- Rh2AuV (P4/mmm), (110) surface: ML-DFT-r2SCAN WF 4.69 eV
- LiGeTaO5(001) surface (C2/c), from the bulk band edges: ML-DFT-r2SCAN VBM depth below vacuum 8.19 eV
- GaAs/GaP on Al0.625Ga0.375As(001): ML-HSE06 with spin–orbit coupling (remark: this method failed a lab check) valence-band edge of GaAs above that of GaP 0.27 eV
- Zr2Pd/GaN(10-10) metal-semiconductor junction: ML-DFT-r2SCAN interfacial energy -0.59 J m⁻²